P63mc BeO(10-10) on Pm-3m LaAlO3(110) / ML-r2SCAN+rVV10 with HSE06 band edges / valence band discontinuity ΔE_v (positive if higher in BeO): -0.08 eV
Pnma Sb2Se3(100) on F-43m BeS(110) / ML-r2SCAN+rVV10 with HSE06 band edges / valence band discontinuity ΔE_v (positive if higher in Sb₂Se₃): 1.02 eV
cubic calcium telluride (100)/λ-LaBO₃(101) / ML-r2SCAN+rVV10 with HSE06 band edges / valence band discontinuity ΔE_v (positive if higher in CaTe): 3.40 eV
cubic barium stannate (110)/tetragonal copper gallium sulfide (103), fit 2 / ML-r2SCAN+rVV10 with HSE06 band edges / valence band discontinuity ΔE_v (positive if higher in BaSnO₃): -2.35 eV
rhombohedral RbHoO₂(0001)/trigonal zirconium disulfide (0001) / ML-r2SCAN+rVV10 with HSE06 band edges (remark: 4f levels left out) / valence band discontinuity ΔE_v (positive if higher in RbHoO₂): 0.72 eV
rhombohedral lanthanum aluminate (112̄0)/orthorhombic antiperovskite Ca₃AsN(110) / ML-r2SCAN+rVV10 with HSE06 band edges / valence band discontinuity ΔE_v (positive if higher in LaAlO₃): -4.47 eV
tetragonal Ba₃In₂O₆(001)/orthorhombic Ba₃P₄(110) / ML-r2SCAN+rVV10 with HSE06 band edges / valence band discontinuity ΔE_v (positive if higher in Ba₃In₂O₆): -1.84 eV
tetragonal barium orthostannate (001)/tetragonal lanthanum copper oxyselenide (102) / ML-r2SCAN+rVV10 with HSE06 band edges / valence band discontinuity ΔE_v (positive if higher in Ba₂SnO₄): -2.21 eV
cubic cadmium fluoride (111)/Al₂Sb₅(121) [I4/m] / ML-r2SCAN+rVV10 with HSE06 band edges / valence band discontinuity ΔE_v (positive if higher in CdF₂): -4.64 eV
Aea2 Si2CN4(100) on Pm-3m BaSnO3(110) / ML-r2SCAN+rVV10 with HSE06 band edges / valence band discontinuity ΔE_v (positive if higher in Si₂CN₄): 1.21 eV
cubic scandium nitride (100)/hexagonal zinc oxide (0001)B, fit 4 / ML-r2SCAN+rVV10 with HSE06 band edges / valence band discontinuity ΔE_v (positive if higher in ScN): 1.95 eV
tetragonal zinc cyanamide (110)/orthorhombic AlInN₂(100) [wurtzite (11-20)] / ML-r2SCAN+rVV10 with HSE06 band edges / valence band discontinuity ΔE_v (positive if higher in ZnCN₂): -0.67 eV
orthorhombic NdRhO₃(100)/monoclinic manganese phosphorus trisulfide (001) / ML-r2SCAN+rVV10 with HSE06 band edges (remark: 4f levels left out) / valence band discontinuity ΔE_v (positive if higher in NdRhO₃): 1.06 eV
trigonal SrMg₂Sb₂(0001)/monoclinic PbTi₃O₇(001) / ML-r2SCAN+rVV10 with HSE06 band edges / valence band discontinuity ΔE_v (positive if higher in SrMg₂Sb₂): 2.67 eV
F-43m ZnTe(100) on I4/mmm Ca4P2O(001) / ML-r2SCAN+rVV10 with HSE06 band edges / valence band discontinuity ΔE_v (positive if higher in ZnTe): 0.45 eV
trigonal Ho₂O₂Se(011̄1)/orthorhombic lanthanum ferrite (110) / ML-r2SCAN+rVV10 with HSE06 band edges (remark: 4f levels left out) / valence band discontinuity ΔE_v (positive if higher in Ho₂O₂Se): 1.61 eV
Fm-3m Cs2ZrCl6(110) on P63mc InN(0001)A / ML-r2SCAN+rVV10 with HSE06 band edges / valence band discontinuity ΔE_v (positive if higher in Cs₂ZrCl₆): -2.12 eV
trigonal hafnium diselenide (0001)/hexagonal zinc oxide (101̄0), fit 4 / ML-r2SCAN+rVV10 with HSE06 band edges / valence band discontinuity ΔE_v (positive if higher in HfSe₂): 0.71 eV
trigonal Hf₂N₂S(0001)/trigonal BaMg₂P₂(0001) / ML-r2SCAN+rVV10 with HSE06 band edges / valence band discontinuity ΔE_v (positive if higher in Hf₂N₂S): -0.41 eV
cubic TiPtGe(110)/zinc-blende beryllium telluride (110), fit 3 / ML-r2SCAN+rVV10 with HSE06 band edges / valence band discontinuity ΔE_v (positive if higher in TiPtGe): 0.68 eV
P63/mmc K3P(10-10) on P3221 SiO2(10-10) / ML-r2SCAN+rVV10 with HSE06 band edges / valence band discontinuity ΔE_v (positive if higher in K₃P): 5.05 eV
cubic lithium selenide (110)/tetragonal CdZnTe₂(100) [zincblende (110)] / ML-r2SCAN+rVV10 with HSE06 band edges / valence band discontinuity ΔE_v (positive if higher in Li₂Se): -1.18 eV
R-3 MgTiO3(0001) on F-43m TiCoSb(110) / ML-r2SCAN+rVV10 with HSE06 band edges / valence band discontinuity ΔE_v (positive if higher in MgTiO₃): -3.88 eV
P-3m1 Sm2O2S(01-11) on P63/mmc GaSe(0001) / ML-r2SCAN+rVV10 with HSE06 band edges (remark: 4f levels left out) / valence band discontinuity ΔE_v (positive if higher in Sm₂O₂S): -0.31 eV
rock-salt magnesium oxide (100)/α-SnWO₄(010) / ML-r2SCAN+rVV10 with HSE06 band edges / valence band discontinuity ΔE_v (positive if higher in MgO): -1.01 eV
R-3m B(11-20) on Fd-3m ZnCr2O4(100) / ML-r2SCAN+rVV10 with HSE06 band edges / valence band discontinuity ΔE_v (positive if higher in B): 2.58 eV
P213 ZrOS(110) on R-3m NaInS2(10-14) / ML-r2SCAN+rVV10 with HSE06 band edges / valence band discontinuity ΔE_v (positive if higher in ZrOS): -0.10 eV
Pnma InSbS3(001) on Fm-3m BaO(100) / ML-r2SCAN+rVV10 with HSE06 band edges / valence band discontinuity ΔE_v (positive if higher in InSbS₃): -1.41 eV
I4/mcm RbN3(001) on Pnma Cd2GeAs4(001) / ML-r2SCAN+rVV10 with HSE06 band edges / valence band discontinuity ΔE_v (positive if higher in RbN₃): -2.13 eV
P-4m2 InGaP2(112) [zincblende (110)] on Fm-3m CaF2(111), fit 2 / ML-r2SCAN+rVV10 with HSE06 band edges / valence band discontinuity ΔE_v (positive if higher in InGaP₂): 5.23 eV
perovskite gadolinium scandate (001)/chalcopyrite silver indium telluride (001) / ML-r2SCAN+rVV10 with HSE06 band edges (remark: 4f levels left out) / valence band discontinuity ΔE_v (positive if higher in GdScO₃): -2.21 eV
F-43m SiGe(110) on P-4m2 InPtP2(100) [zincblende (110)] / ML-r2SCAN+rVV10 with HSE06 band edges / valence band discontinuity ΔE_v (positive if higher in SiGe): 0.29 eV